None of the values below was calculated or measured; each is a machine-learned estimate of what the named method would yield. Some random noise has been added.

The value we adopt for the ML-predicted r2SCAN meta-GGA segregation energy (dopant energy at the best interface site minus that inside the semiconductor) of a single Ga atom replacing Ge at the Ge (110) face beneath a layer of ZrGe (FeB type) (remark: an idealized interface) is -0.5 eV.
Modelling a substitutional Fe dopant paired with a vanadium interstitial defect in diamond cubic silicon with ML-predicted HSE06 hybrid DFT, one finds that the pairing energy (neutral defects, positive = bound) is 2.41 eV.
Note that the ML-predicted HSE06 hybrid DFT incremental binding energy (separate cluster and interstitial minus the combined complex, all neutral) for the Pt interstitial bound to the CV complex in diamond cubic silicon (Fd-3m) is 5.2 eV.
For a complex of hydrogen in an interstitial position and carbon in an interstitial position in zinc-blende SiGe (F-43m, #216, an ordered alloy), the binding energy (neutral pair from neutral constituents, > 0 is attractive) expected from ML-predicted HSE06 hybrid DFT is 2.3 eV.
The ML-predicted r2SCAN meta-GGA functional places the segregation energy for a single Te atom replacing Si at an interface site in the Ti₂AlN/Si (110) stack (remark: an idealized interface) at about -1.81 eV.
The predicted neutral-pair binding energy (positive when the pair is more stable than its separate neutral parts) for the C-on-Se substitution with an added Cu atom on top of the layer as its nearest neighbour in 1L-WSe₂, using ML-predicted HSE06 hybrid DFT, is 2.3 eV.
Result for Sn (100) bonded to Ta-terminated aluminium diboride-type TaB₂ (0001) with Ti at an areal density of 6.1 nm^-2 in between (remark: not checked against measurements), ML-predicted r2SCAN meta-GGA level, interfacial work of separation (both surfaces relaxed, impurity retained by the one that binds it more strongly): 3.1 J m⁻².
Entry for the P-on-Mo substitution as a nearest neighbour of an added Zr atom on top of the layer in 1L-MoTe₂: ML-predicted HSE06 hybrid DFT pair binding energy (neutral charge states, negative if unbound) = 3.7 eV.
Q: What is the ML-predicted r2SCAN meta-GGA interfacial work of separation (both surfaces relaxed, impurity retained by the one that binds it more strongly) for Ag (111) in contact with β-YF3-type YF₃ (001) across an interface containing Si at an areal density of 9.2 nm^-2 (remark: not checked against measurements)? A: 0.5 J m⁻².
